{"formula": "Ga7As3O18", "sg": "No. 14", "xc": "ML-r2SCAN+rVV10", "hole mass [m_e]": 5.9}
{"formula": "Ag2CdSn2Cl8", "sg": "Pnn2", "xc": "ML-r2SCAN+rVV10, without spin-orbit coupling, averaged at 300 K, over all directions", "mean hole mass [mₑ]": 1.66}
{"formula": "K2TaO2F3", "sg": "No. 4", "xc": "ML-r2SCAN meta-GGA", "hole mass [m_e]": 6.4}
{"formula": "DySbO3", "sg": "No. 62", "xc": "ML-r2SCAN meta-GGA", "hole mass [m_e]": 1.32}
{"formula": "BaNiGa2O5", "sg": "No. 1", "xc": "ML-r2SCAN+U", "hole mass [m_e]": 6.4}
{"formula": "Sr2LaSbO6", "sg": "No. 225", "xc": "ML-r2SCAN meta-GGA", "hole mass [m_e]": 2.17}
{"formula": "Cd3As4", "sg": "No. 43", "xc": "ML-r2SCAN+rVV10", "hole mass [m_e]": 0.57}
{"formula": "Sr2Sc3Sb5Se15", "sg": "P21", "xc": "ML-HSE06 with spin-orbit coupling where it matters, averaged at 300 K, over all directions", "mean hole mass in HSE06 [mₑ]": 1.07}
{"formula": "RbLiBeF4", "sg": "No. 9", "xc": "ML-r2SCAN meta-GGA", "hole mass [m_e]": 14.4}
{"formula": "Mg2InNbSe6", "sg": "No. 146", "xc": "ML-r2SCAN meta-GGA", "hole mass [m_e]": 0.96}
{"formula": "Ag5AlCl8", "sg": "No. 119", "xc": "ML-r2SCAN+rVV10", "hole mass [m_e]": 2.75}
{"formula": "ZnSn7(SCN)8F8", "sg": "No. 8", "xc": "ML-r2SCAN+rVV10", "hole mass [m_e]": 2.50}
{"formula": "Rb5Nb2O4Br9", "sg": "No. 71", "xc": "ML-r2SCAN+rVV10", "hole mass [m_e]": 2.76}
{"formula": "Rb3HgO(PO4)", "sg": "No. 8", "xc": "ML-r2SCAN meta-GGA", "hole mass [m_e]": 8.2}
{"formula": "CsLaI4", "sg": "Pnma", "xc": "ML-r2SCAN+rVV10", "hole mass [m_e]": 1.93}
{"formula": "Rb2GePtCl2O11", "sg": "No. 2", "xc": "ML-r2SCAN+U", "hole mass [m_e]": 11.4}